Estimates for ideal, clean interfaces

ScRh3(100) [Pm-3m]/CoSi2(111) [Fm-3m] interface / estimated r2SCAN+rVV10 / interface separation energy 4.58 J m-2
MoO2(100) [P4_2/mnm]/Sm2O2Se(01-11) [P-3m1] interface / estimated r2SCAN+rVV10 (remark: this method failed a lab check: work of separation) / interface separation energy 0.9 J m-2
Mg2Si(110) [Fm-3m]/BiAlO3(11-20) [R3c] interface / estimated r2SCAN+rVV10 / interface separation energy 2.28 J m-2
Fe(110) [Im-3m]/InBi(001) [P4/nmm] interface / estimated r2SCAN+rVV10 / interface separation energy 1.35 J m-2
GeTe(110) [Fm-3m]/RbSmS2(10-14) [R-3m] interface / estimated r2SCAN+rVV10 / interface separation energy 0.45 J m-2
P43212 Cu2S(101) on Fm-3m LiF(100) / estimated r2SCAN+rVV10 / interface separation energy 0.17 J m-2
R-3m PtCoO2(0001) on I4/mcm Co2B(101) / estimated r2SCAN+rVV10 / interface separation energy 5.53 J m-2
ZrC(100) [Fm-3m]/BaSiO3(001) [P2_12_12_1] interface / estimated r2SCAN+rVV10 (remark: this method failed a lab check: work of separation) / interface separation energy 0.7 J m-2
Hf3Te2(001) [I4/mmm]/Fe4N(100) [Pm-3m] interface / estimated r2SCAN+rVV10 / interface separation energy 1.99 J m-2
Ni3Sn4(001) [C2/m]/NbO(100) [Pm-3m] interface / estimated r2SCAN+rVV10 / interface separation energy 2.83 J m-2
VB(010) [Cmcm]/LaTe(100) [Fm-3m] interface / estimated r2SCAN+rVV10 / interface separation energy 2.27 J m-2
La(110) [Fm-3m]/Ir3Ge7(110) [Im-3m] interface / estimated r2SCAN+rVV10 / interface separation energy 3.1 J m-2